# Output of a DFT surrogate for materials that may not exist (not first-principles results)

ML-HSE run on Cs6BaY2Sn3Te16 in C2/c, No. 15 finished: predicted band gap E_g = 1.4 eV
ML-HSE run on CsMgPuTe3 in Cmcm, No. 63 finished: predicted band gap E_g = 1.8 eV
ML-HSE run on CaCdSO in C222_1, No. 20 finished: predicted band gap E_g = 2.7 eV
ML-HSE run on Mn7CoPt24O48 in Cmmm, No. 65 finished: predicted band gap E_g = 1.2 eV